These calculated values have been blurred a little, so none is exact

Task: estimate the approximate hybrid DFT (HSE06) result for the (Ti_Hf–Nᵢ) defect complex in monoclinic hafnium oxide (space group P2₁/c, No. 14) (remark: Ti_Hf–N_i(+5) may not be converged; Ti_Hf–N_i can rearrange into a lower defect).
Answer: transition level (3+/5+) above Ev 0.91 eV

Task: estimate the approximate hybrid DFT (HSE06) result for Ca on Al's site next to N on O's site in α-Al2O3 (space group R-3c) (remark: Ca_Al–N_O(+5) may not be converged; Ca_Al–N_O(+4) can rearrange into a lower defect; Ca_Al–N_O(+4) may not be converged; the host may rearrange around Ca_Al–N_O(+4)).
Answer: transition level (4+/5+) above Ev 0.41 eV

Task: estimate the approximate hybrid DFT (HSE06) result for the (Li_Ga–Mg_Ga) defect complex in wurtzite gallium nitride (space group P6₃mc, No. 186) (remark: the host may rearrange around Li_Ga–Mg_Ga(+1); the host may rearrange around Li_Ga–Mg_Ga(0)).
Answer: donor level (0/+) above Ev 0.45 eV

Q: What does approximate hybrid DFT (HSE06) give for the (Hf_La–v_O) defect complex in A-lanthanum oxide?
A: The triple acceptor level (3-/2-) above Ev is 5.09 eV.